Surrogate-model predictions for known or invented materials

ML-r²SCAN+rVV10 run on Bi2OF4 (P-1, No. 2) finished: average electron effective mass = 1.3 mₑ
ML-r²SCAN+rVV10 run on Na2CaZr2Tl2SnTe8 (P-1) finished: average electron effective mass = 0.6 mₑ
ML-r²SCAN with HSE06 band edges run on Cs3LaPu2S6 (C2/m, No. 12), H in an interstitial position (H_i), optimal growth conditions for forming the defect (remark: further charges may be stable) finished: formation energy with the Fermi level at midgap = 1.3 eV
ML-DFT (r2SCAN) run on TiTl4MoAsO9 (Cm, No. 8) finished: average electron effective mass = 1.2 mₑ
ML-DFT (r2SCAN) run on AgSrVO4 (Pm, No. 6) (remark: without LO-TO splitting) finished: highest-frequency Γ mode without LO–TO splitting = 865 cm^-1
ML-DFT (r2SCAN) run on HfIr4 (P2_1/c, No. 14) finished: incompressibility = 305 GPa
ML-DFT (r2SCAN) run on BRbZnGeTe4 (I-4) finished: high-frequency dielectric constant ε∞ = 9
ML-r²SCAN+rVV10 run on film of AuCu3-type TmIn3 (110) on cubic gallium arsenide (110) (remark: this method failed a lab check) finished: work of separation per unit area = 1.3 J/m2
ML-r²SCAN+rVV10 run on film of tetragonal InGaAs2 (112) [zincblende (110)] on rhombohedral KNdTe2 (10-14) (remark: this method failed a lab check) finished: work of separation per unit area = 0.5 J/m2
ML-HSE06+SOC run on junction between CdMgS (43.75% Cd) and ZnS0.6875Se0.125Te0.1875, coherently strained to (110)-oriented Zn0.4375Cd0.5625Se (remark: this method failed a lab check) finished: hole barrier from the first layer into the second layer = -1.2 eV
ML-r²SCAN+rVV10 with HSE06 band edges run on trigonal SrMg2As2 (10-11) contacted by orthorhombic FeAl6 (100) (remark: this method failed a lab check) finished: n-SBH = 0.6 eV
ML-DFT (r2SCAN) run on (201) K3Nd(PO4)2 surface (P2_1/m, No. 11) finished: γ_surf = 0.5 J/m2
ML-DFT (r2SCAN) run on BaCaAl (P-6, No. 174) finished: ΔHf = -0.1 eV/atom
ML-DFT (r2SCAN) run on amorphous Si0.67Sc0.33O1.38N0.3 (remark: a learned potential made the glass) finished: per-atom formation energy = -2.8 eV/atom
ML-r²SCAN with hybrid band edges run on Al0.8Nb0.2O1.7 gate dielectric on silicon (remark: a learned potential made the glass; this method failed a lab check) finished: conduction band discontinuity (insulator relative to the semiconductor) = 0.9 eV
ML-r²SCAN with hybrid band edges run on Mg0.7Ta0.3O1.45 gate dielectric on In2AsP (remark: a learned potential made the glass; this method failed a lab check) finished: conduction band discontinuity (insulator relative to the semiconductor) = 2.9 eV